Properties predicted by machine learning for possibly hypothetical materials:

melt-quenched amorphous Ti84Zr12Pb4 (at.%) was studied in ML-DFT-r2SCAN (remark: a learned potential made the glass), where its mass density ρm equals 5.2 g cm⁻³.
MgB50C2 in P222 was studied in ML-DFT-r2SCAN, where its E_form equals -0.1 eV atom⁻¹.
A neutral O monovacancy in SO2 in P4_12_12 (under oxygen-rich conditions) was studied in ML-DFT-r2SCAN, where its defect formation energy equals 2.0 eV.
glassy P2O5–Ta2O5 (81 mol% P2O5, 19 mol% Ta2O5) was studied in ML-r2SCAN+rVV10 (remark: a learned potential made the glass), where its formation energy E_f equals -2.4 eV atom⁻¹.